A machine-learned model estimated all of the following values to approximate the stated functional; they are not calculations or measurements. Some random noise has been added.

The ML-estimated r²SCAN number for the minimum segregation energy (interface minus semiconductor interior, at the most favourable site) of an interface between PtGe and Si(111) containing Al on the Si sublattice (remark: an idealized interface) is -1.36 eV.
The ML-estimated r²SCAN functional places the dopant segregation energy (positive if the dopant prefers the semiconductor interior to every interface site) for an extra Co atom between lattice sites located at the Si(111)/Al boundary (remark: an idealized interface) at -2.0 eV.
Estimated segregation energy (final minus initial energy as the dopant leaves the semiconductor interior for the best interface site) for an interface between Cr<sub>3</sub>Ge (A15) and SiGe(100) containing one Al atom in place of a host Si atom (remark: an idealized interface) (ML-estimated r²SCAN): -0.78 eV.
With exchange and correlation described by ML-estimated r²SCAN, the energy of segregation (dopant at the optimal interface site minus dopant in the semiconductor) for an extra N atom between lattice sites at the junction of MoN (rock salt) and Si(110) (remark: an idealized interface) is -2.0 eV.
For Be occupying one Si site at the junction of Mo and Si(111) (remark: an idealized interface), ML-estimated r²SCAN gives the segregation energy (energy change on moving the dopant from inside the semiconductor to its most stable interface site) as -1.85 eV.
Evaluating the interfacial segregation energy for one Li atom in an interstitial position at the HfNi<sub>2</sub>Si<sub>2</sub> (relaxed from COD 1539240)/Si(100) interface (remark: an idealized interface) with ML-estimated r²SCAN gives -1.2 eV.
With ML-estimated r²SCAN, the interfacial segregation energy (energy at the preferred interface site, taking the semiconductor interior as zero) for B at an interstitial site where C<sub>49</sub>-TiSi<sub>2</sub> meets Ge(110) (remark: an idealized interface) is about -3.6 eV.
ML-estimated r²SCAN predicts the dopant segregation energy for the CaGe<sub>2</sub> (CaSi2 type)/Si(111) heterointerface hosting a single S interstitial (remark: an idealized interface) to be -3.2 eV.
Going by ML-estimated r²SCAN, the interfacial segregation energy for C at a site normally held by Si located at the Si(111)/NbGe<sub>2</sub> (CrSi2 type) boundary (remark: an idealized interface) should be -0.7 eV.
ML-estimated r²SCAN puts the segregation energy (negative when the best interface site is more stable than a site inside the semiconductor) for the Au interstitial where Nb<sub>6</sub>C<sub>5</sub> (relaxed from COD 1536531) meets Si(111) (remark: an idealized interface) at about -3.07 eV.
